AlAs1−xSbx (x = 0.3125)/In0.3125Al0.6875As0.9375P0.0625 interface, pseudomorphic on AlAs0.875Sb0.125(110) by ML-HSE06 + spin-orbit coupling (remark: this method failed a lab check) => electron barrier from the first layer into the second 0.17 eV
amorphous S74Y26 oxynitride with 33% N by ML-r2SCAN (remark: a learned potential made the glass) => formation energy -1.98 eV/atom
a-Al0.68Si0.32O1.17N0.33 by ML-r2SCAN+rVV10 (remark: a learned potential made the glass) => Young's modulus 155 GPa
ordered MgTe0.25Se0.75 (Pmm2, #25), nickel-on-magnesium substitution by ML-HSE06 (remark: further charges may be stable) => transition level above valence band (+1/0) 0.08 eV